Compound  Symmetry  System  Method  Remark  Result
amorphous Si0.9Mg0.1O1.16N0.5 on monolayer WSe2  -  -  ML-r2SCAN with hybrid band edges  a learned potential made the glass; this method failed a lab check  conduction band offset (CBO, barrier for electrons) 1.9 eV
monoclinic Ba3Ag2P4  C2/m  (11-1)-oriented surface  ML-DFT-r2SCAN  -  work function φ 2.6 eV